Rough figures, taken from calculations and perturbed at random.

What does approximate r²SCAN give for the upper bound on the migration barrier (in all three dimensions) of interstitial Sn (Sn_i) diffusion in AlN (neutral) (remark: r2SCAN's barrier changed by +0.33 eV from the smaller supercell to the larger, so it may not be converged in the cell's size)? 1.7 eV.
Within the approximate r²SCAN approximation, the upper bound on the migration barrier (in all three dimensions) for interstitial K (K_i) diffusion in monoclinic O2Zr (+1 charge state) takes the value about 2.18 eV.
Q: What is the approximate r²SCAN upper bound on the migration barrier (in all three dimensions) for V_O-mediated S_O diffusion in rhombohedral LiO3Ta (+2 charge state) (remark: The lowest form's or the saddle's largest moves, in the smaller cell and then in HSE06, add up to over 0.8 Å, so HSE06's value is less sure)? A: about 1.43 eV.
For Br migration by the interstitial mechanism in HfZrO4 (Pc, ordered ferroelectric, charge -1) (remark: In r2SCAN a form with the displaced host atom further from the guest, or the host further rearranged, lies up to 0.6 eV below the lowest compact form), the upper bound on the migration barrier (in all three dimensions) at the approximate r²SCAN level of theory is 2.4 eV.
Here the upper bound on the migration barrier (in all three dimensions) for O migration by the vacancy mechanism in Si3N4 (P63/m, β-phase, on N's site, paired with a vacancy of N, charge +2) (remark: At the highest saddle the closed shell isn't the lowest electronic state) is given by approximate r²SCAN as about 5.09 eV.
With approximate r²SCAN, the upper bound on the migration barrier (in all three dimensions) for interstitial Cu (Cu_i) diffusion in wurtzite BeO (neutral, unpaired electrons: 1) is 1.44 eV.
The approximate r²SCAN value of the upper bound on the migration barrier (in all three dimensions) for interstitial Zn (Zn_i) diffusion in tetragonal OSn (+2 charge state) is about 0.86 eV.
For the upper bound on the migration barrier (in all three dimensions) for La migration by the interstitial mechanism in HfO2 (P21/c, monoclinic, charge +3) (remark: In r2SCAN a form with the displaced host atom further from the guest, or the host further rearranged, lies up to 0.1 eV below the lowest compact form), the approximate r²SCAN value is 3.15 eV.
According to approximate r²SCAN, the upper bound on the migration barrier (in all three dimensions) for interstitial Mo (Mo_i) diffusion in α-quartz GeO2 (+2 charge state, unpaired electrons: 2) equals about 1.3 eV.
Approximate r²SCAN puts the upper bound on the migration barrier (in all three dimensions) for Ti migration by the vacancy mechanism in TaN (P-6m2, WC-type, on Ta's site, paired with a vacancy of Ta) at about 4.41 eV.
The value we adopt for the approximate r²SCAN upper bound on the migration barrier (in all three dimensions) of interstitial F (F_i) diffusion in monoclinic HfO2 (+1 charge state) (remark: The r2SCAN search in 96 sites also met a path whose top is at only about 1.8 eV; At the highest saddle the closed shell isn't the lowest electronic state; If the spin changes on the way, to 2 unpaired electrons, the barrier in r2SCAN could be as low as 1.86 eV; If the spin changes on the way, to 2 unpaired electrons, the barrier in HSE06 could be as low as 2.31 eV) is 3.3 eV.
Q: What is the approximate r²SCAN upper bound on the migration barrier (in all three dimensions) for interstitial Ru (Ru_i) diffusion in polar orthorhombic HfO2 (+1 charge state, unpaired electrons: 1)? A: 3.67 eV.
For interstitial Ge (Ge_i) diffusion in ordered ferroelectric HfO4Zr (+4 charge state), approximate r²SCAN gives the upper bound on the migration barrier (in all three dimensions) as about 3.70 eV.
